Machine-learning estimates for real and hypothetical materials (not calculations)

We ran ML-r2SCAN+rVV10 on Cs2AgSbBr6 (space group Fm-3m) and found that its estimated lowest direct bandgap is 2.19 eV.

We ran ML-HSE06 on YSrS3 (space group Pnma) and found that its estimated lowest direct bandgap is 1.71 eV.

When CaTi2VO7 (space group C2) is calculated with ML-HSE06, the estimated lowest direct bandgap is 2.95 eV.

We ran ML-HSE06 on CuSrF4 (space group P21/c) and found that its estimated lowest direct bandgap is 5.24 eV.

We ran ML-HSE06 on MoAl31Sb8As24 (space group Cm) and found that its estimated lowest direct bandgap is 1.05 eV.

When C11H20AtClN2 (space group C2/c) is calculated with ML-HSE06, the estimated lowest direct bandgap is 4.48 eV.

When C8H12Br2N5OOs (space group P-1) is calculated with ML-HSE06, the estimated lowest direct bandgap is 2.66 eV.

When ZnCdO2 (space group P3m1) is calculated with ML-HSE06, the estimated lowest direct bandgap is 1.48 eV.

When C24H40FeN2O4 (space group P-1) is calculated with ML-r2SCAN+rVV10, the estimated lowest direct bandgap is 3.05 eV.

We ran ML-r2SCAN+U on MgMn3O4 (space group Pmn21) and found that its estimated lowest direct bandgap is 1.50 eV.

When CaMnCr2S6 (space group C2/m) is calculated with ML-r2SCAN+rVV10, the estimated lowest direct bandgap is 0.63 eV.

When HfGeO4 (space group P2_12_12) is calculated with ML-GW (G0W0 from r2SCAN), the estimated lowest direct bandgap is 6.16 eV.